Estimates from a network trained on simulations for real and hypothetical materials.

## GaMnY₂ (No. 38)
ML-r²SCAN results
sunlight absorbed by an opaque piece: 45.4 %

## Ag₃SnBa₄ (No. 25)
ML-r²SCAN results
sunlight absorbed by an opaque piece: 51.7 %

## Tb3GeSe2 (Immm)
ML-r²SCAN results
sunlight absorbed by an opaque piece: 61.1 %

## Mg2TiIr9 (P4/mmm)
ML-r²SCAN results
sunlight absorbed by an opaque piece: 29.5 %

## Y₂LaS₄ (No. 63)
ML-r2SCAN+rVV10 results
sunlight absorbed by an opaque piece: 71.0 %

## LaSi₄Ga₃ (No. 129)
ML-r²SCAN results
sunlight absorbed by an opaque piece: 34.3 %

## ReCu₃La₄ (No. 190)
ML-r²SCAN results
sunlight absorbed by an opaque piece: 37.9 %

## Ni₂Rh₃In (No. 191)
ML-r²SCAN results
sunlight absorbed by an opaque piece: 28.9 %

## SbZrSn6 (P4/mmm)
ML-r²SCAN results
sunlight absorbed by an opaque piece: 25.0 %

## TlNb₂Te₅S (No. 2)
ML-r2SCAN+rVV10 results
sunlight absorbed by an opaque piece: 57.6 %

## Rh₅Sr₆Ge (No. 10)
ML-r²SCAN results
sunlight absorbed by an opaque piece: 45.3 %

## AuPt₁₂Ga₃ (No. 123)
ML-r²SCAN results
sunlight absorbed by an opaque piece: 35.0 %